Machine-learning estimates, not calculations

We ran surrogate hybrid DFT (HSE06) on S on O's site next to Sn on Hf's site in HfO2 in Pca21 and found that its E_b for S(O)^× + Sn(Hf)^× → (S(O)–Sn(Hf))^× (isolated defects minus complex) is 0.65 eV.

We ran surrogate hybrid DFT (HSE06) on the Fe(Ga)–Mo(Ga) complex in β-Ga2O3 and found that its E_b for Fermi energy at mid-gap (isolated defects minus complex) is 0.06 eV.

When Sc on Ga's site next to interstitial O in wurtzite GaN in P63mc is calculated with ML-estimated hybrid DFT (HSE06), the E_b for neutral pair from neutral constituents (isolated defects minus complex) is 0.56 eV.